Properties predicted by machine learning for known or invented materials:

When a neutral Pt vacancy in Sc5Pt3 (Pnma) (Pt-rich) is calculated with ML-r2SCAN meta-GGA, the formation energy is 3.33 eV.
When a neutral Cr vacancy in Cr2SnC (P63/mmc) (Cr-rich) is calculated with ML-r2SCAN meta-GGA, the formation energy is 1.35 eV.
We ran ML-r2SCAN meta-GGA on the neutral palladium vacancy in PdFe2 (#63) (Pd-rich) and found that its formation energy is 1.90 eV.
When the neutral oxygen vacancy in GaLa2NaO6 (#14) (O-rich) is calculated with ML-r2SCAN+rVV10, the formation energy is 0.57 eV.
When the neutral copper vacancy in ZnCu2GeO4 (#31) (Cu-rich) is calculated with ML-r2SCAN meta-GGA, the formation energy is 0.02 eV.
When the neutral bismuth vacancy in Bi7InS12 (#62) (Bi-rich) is calculated with ML-r2SCAN+rVV10, the formation energy is 2.81 eV.
We ran ML-r2SCAN meta-GGA on the neutral zinc vacancy in Pt2Zn2La3Ge4 (#71) (Zn-rich) and found that its formation energy is 1.05 eV.
We ran ML-r2SCAN+rVV10 on a neutral Cd vacancy in Ba2CdS3 (Pnma) (Cd-rich) and found that its formation energy is 3.47 eV.
When the neutral nitrogen vacancy in Nb3Mo3Ti26N32 (#160) (N-rich) is calculated with ML-r2SCAN meta-GGA, the formation energy is 0.53 eV.
We ran ML-r2SCAN meta-GGA on a neutral Li vacancy in LiRhIn2 (Fm-3m) (Li-rich) and found that its formation energy is 0.72 eV.
We ran ML-r2SCAN meta-GGA on a neutral Gd vacancy in Gd(SO3)F (P21/m) (Gd-rich) and found that its formation energy is 13.99 eV.
We ran ML-r2SCAN meta-GGA on the neutral iridium vacancy in Ga6IrBa2 (#164) (Ir-rich) and found that its formation energy is 1.74 eV.
We ran ML-r2SCAN meta-GGA on the neutral beryllium vacancy in Ti3Be2O8 (#212) (Be-rich) and found that its formation energy is 8.33 eV.
We ran ML-r2SCAN meta-GGA on the neutral oxygen vacancy in GaMnLa2O6 (#14) (O-rich) and found that its formation energy is 4.47 eV.
When the neutral oxygen vacancy in EuAsO4 (#141) (O-rich) is calculated with ML-r2SCAN meta-GGA, the formation energy is 2.08 eV.
When the neutral zirconium vacancy in ZrBaCs3SbTe3 (#14) (Zr-rich) is calculated with ML-r2SCAN+rVV10, the formation energy is 3.00 eV.
We ran ML-r2SCAN meta-GGA on the neutral antimony vacancy in Ni5MnSb (#123) (Sb-rich) and found that its formation energy is 2.78 eV.
We ran ML-r2SCAN meta-GGA on a neutral O vacancy in Ba2MnTiO6 (R-3m) (O-rich) and found that its formation energy is 3.21 eV.
When the neutral barium vacancy in LaBa3B9O18 (#176) (Ba-rich) is calculated with ML-r2SCAN meta-GGA, the formation energy is 11.71 eV.
We ran ML-r2SCAN+rVV10 on the neutral tellurium vacancy in Ga2Ca3As2Te2 (#166) (Te-rich) and found that its formation energy is 4.23 eV.
We ran ML-r2SCAN meta-GGA on the neutral phosphorus vacancy in BeP2 (#15) (P-rich) and found that its formation energy is 3.15 eV.
When the neutral arsenic vacancy in Be4Ta10Y6As7 (#156) (As-rich) is calculated with ML-r2SCAN meta-GGA, the formation energy is 4.56 eV.
When the neutral rhodium vacancy in Hf9Rh3Ga4 (#38) (Rh-rich) is calculated with ML-r2SCAN meta-GGA, the formation energy is 2.91 eV.
When the neutral iron vacancy in PtPdFe2 (#119) (Fe-rich) is calculated with ML-r2SCAN meta-GGA, the formation energy is 1.26 eV.
When the neutral oxygen vacancy in GaY2SbO7 (#74) (O-rich) is calculated with ML-r2SCAN meta-GGA, the formation energy is 3.88 eV.
We ran ML-r2SCAN meta-GGA on the neutral scandium vacancy in Pt5MgSc4 (#123) (Sc-rich) and found that its formation energy is 2.55 eV.
When the neutral magnesium vacancy in Mg2Cu2Ca3As4 (#164) (Mg-rich) is calculated with ML-r2SCAN meta-GGA, the formation energy is 1.48 eV.
When the neutral sulfur vacancy in ZnCd3S4 (#215) (S-rich) is calculated with ML-r2SCAN+rVV10, the formation energy is 2.99 eV.
We ran ML-r2SCAN meta-GGA on the neutral scandium vacancy in CuPd2Sc (#123) (Sc-rich) and found that its formation energy is 2.96 eV.
When the neutral boron vacancy in MnNb2BSb2 (#160) (B-rich) is calculated with ML-r2SCAN meta-GGA, the formation energy is 1.50 eV.
When the neutral barium vacancy in Ba3SbP (#194) (Ba-rich) is calculated with ML-r2SCAN+rVV10, the formation energy is 3.29 eV.
We ran ML-r2SCAN meta-GGA on the neutral palladium vacancy in Ga3Pd4Sc (#166) (Pd-rich) and found that its formation energy is 0.96 eV.